Estimates, from a fitted model

# ML-estimated high-frequency dielectric constant; ML-estimated band gap [eV]; ML-estimated Young's modulus [GPa]
Sc2CoSe4 (scandium cobalt selenide) is 8.3, 1.12, 75
KNiSe3Y is 6.2, 1.03, 46.0
MnBi0.6Sb1.4Te4 is 28.1, 0.13, 44.3
Bi0.23Dy0.77VO4 (bismuth dysprosium vanadium oxide) is 4.35, 2.98, 118
GdTlSe2 (gadolinium thallium selenide) is 8.1, 1.61, 56
VF [F-43m] is 4.52, 1.95, 87
SrSnN2 (strontium tin nitride) is 6.3, 1.83, 192
Pb3SeO6 is 4.31, 3.37, 42.2
BaNbO5K3 is 3.19, 4.11, 58
Ba3GeO0.4S0.6 [Pnma] is 12.6, 0.57, 42.9
Cr2NbAgF12 (chromium niobium silver fluoride) is 2.56, 2.62, 44.2
In0.7Ga0.3N (indium gallium nitride) is 6.3, 1.39, 176
Li3Dy5ZnO10 (lithium dysprosium zinc oxide) is 3.69, 5.04, 160
LuBi3O6 (lutetium bismuth oxide) [R-3] is 5.4, 2.71, 96
OsS1.4Se0.6 is 14.0, 1.65, 295
Sr2Mg1.96Ni0.04Fe12O22 is 4.85, 1.97, 154